Read every value below as a machine-learned estimate of what the stated method would give, not as a calculation or measurement. Some random noise has been added.

Going by surrogate r2SCAN, the segregation energy (negative when the best interface site is more stable than a site inside the semiconductor) for substitutional Ge on the Si site at the interface that Si(001) forms with amorphous Lu0.8Ti0.2O1.6 (remark: an idealized interface; a learned potential made the glass) should be about -0.2 eV.
Here the impurity-modified work of separation for Sr-ended SrHfO3(010) (orthorhombic perovskite structure) coated with Ag(111), with 3.5e14 atoms/cm² of Mn at the boundary (remark: this method failed a lab check: a work of adhesion's change between two substrates) is given by surrogate r2SCAN+rVV10 as 1.55 J/m².
We consider AgMg(110) deposited over 2.4e14 P atoms per square centimetre on IrO2(100) (rutile structure) (remark: not checked against measurements), for which the surrogate r2SCAN relaxed separation work is 2.75 J/m2.
Question: For Co(0001) on baddeleyite-type HfO2(111) with 10.3 C atoms per square nanometre trapped beneath the film (remark: this method failed a lab check: a work of adhesion's change between two substrates), what is the relaxed work of separation (impurity left on the energetically preferred surface) in surrogate r2SCAN+rVV10? Answer: about 1.39 J/m2.
The surrogate HSE06 data give the neutral-pair binding energy (positive when the pair is more stable than its separate neutral parts) for the Cu interstitial and a single O atom replacing C on neighbouring sites in 3C-SiC as 1.0 eV.
For Li substituting for La and a vacant O site in adjacent positions in the rhombohedral LaAlO3 lattice, surrogate HSE06 gives the pair binding strength (energy by which the neutral pair lies below its separate neutral constituents) as 5.81 eV.
Applied to the Al_i defect captured by an empty N lattice site in cubic BN, surrogate HSE06 gives the defect binding energy (pair and separate parts all uncharged, positive means bound) as 5.8 eV.
Property: binding energy (neutral pair relative to its separate neutral parts, positive if bound); system: a single Na interstitial as a nearest neighbour of Br substituting for O in Al2O3 (R-3c); surrogate HSE06 value: -1.2 eV.
Based on surrogate HSE06, the association energy (energy released on pairing, with all species neutral) for the Co_i defect and a substitutional H atom side by side in silicon is estimated at 3.35 eV.
Note that the surrogate HSE06 pair binding energy (neutral charge states, negative if unbound) for Cl at a site normally held by O and the B_i defect on neighbouring sites in quartz-type GeO2 is about 0.5 eV.
Next is N substituting for O next to Sc at an interstitial site in HfO2 (P21/c), where surrogate HSE06 puts the pair stabilization energy (energy saved by combining two neutral defects into a neutral complex) at 4.39 eV.
This section concerns CuPd(110)/PdCoO2(01-12) (delafossite structure) with B impurities at 1.2e15 cm⁻² between film and substrate (remark: this method has passed no lab check, and failed one on pairs that react), whose work of separation (relaxed separated slabs minus the joined interface, per unit area, with the impurity on its preferred side) in surrogate r2SCAN+rVV10 is 2.6 J/m2.
We report the surrogate r2SCAN best-site segregation energy for an interface between TiPt3 (relaxed from COD 1539263) and Si(111) containing Sb on the Si sublattice (remark: an idealized interface) as -1.5 eV.
Surrogate HSE06 | the nearest-neighbour configuration of the V_S defect and the As-on-Mo substitution in monolayer MoS2 | binding energy (energy released when two neutral defects form a neutral pair) | 2.05 eV
The interfacial dopant segregation energy obtained with surrogate r2SCAN for an interstitial Hf atom located at the Si(111)/LaSe boundary (remark: an idealized interface) is -1.4 eV.
Next is substitutional In located at the Si(001)/NbS boundary (remark: an idealized interface), where surrogate r2SCAN puts the segregation energy per dopant atom at -2.6 eV.
Surrogate HSE06 puts the neutral binding energy (referenced to the two isolated neutral defects, positive if pairing is favoured) for one vanadium atom in an interstitial position adjacent to Mg at a site normally held by Ge in SiGe, ordered as zinc blende (the real alloy is random) at about 1.98 eV.
Going by surrogate r2SCAN, the interfacial work of separation (both surfaces relaxed, impurity retained by the one that binds it more strongly) for the Ir(111)/fluorite-type SrF2(110) interface after the addition of 8.5 atoms of Mn per square nanometre (remark: not checked against measurements) should be 1.4 J/m².
